At the ML-r2SCAN+rVV10 level, a (001)-oriented Ga3AlSb4 surface (I-42m, #121) shows an estimated gap at face of 0.65 eV. At the ML-r2SCAN meta-GGA level, a (100)-oriented Tm2OSe2 surface (P2_1/c, #14) (remark: 4f levels left out) shows an estimated gap at face of 2.21 eV.